Y5Pd2In (space group I4/mcm) by ML-DFT-r2SCAN => shear modulus 17.9 GPa
Co₂F₅ (space group Cc, No. 9) by ML-r²SCAN+U => shear modulus 30.4 GPa
Ce₂N (space group Cmcm, No. 63) by ML-DFT-r2SCAN => shear modulus 31.4 GPa
CrMg₆S₁₂ (space group C2/m, No. 12) by ML-DFT-r2SCAN => shear modulus 26.4 GPa